Learned estimates of DFT results for real and hypothetical materials (not first-principles results):

We ran ML-r2SCAN+rVV10 on ML SnO on a Zn(0001) electrode and found that its ideal work of separation (unrelaxed) is 0.40 J/m2.

When ML PdS₂ on a Co(0001) electrode is calculated with ML-r2SCAN+rVV10, the ideal work of separation (unrelaxed) is 2.22 J/m2.